BaCaAl2In2Te8 (P-1, triclinic), temperature: 300 K; ML-r2SCAN+rVV10; isotopically pure lattice thermal conductivity: 0.6 W/(m K)
InAs1−xPx (x = 0.9375)/HgxCd1−xS (x = 0.5625) heterojunction on a (001) ZnSe0.8125Te0.1875 substrate; ML-HSE06 with spin–orbit coupling (remark: this method failed a lab check); electron barrier from the first layer into the second: -0.8 eV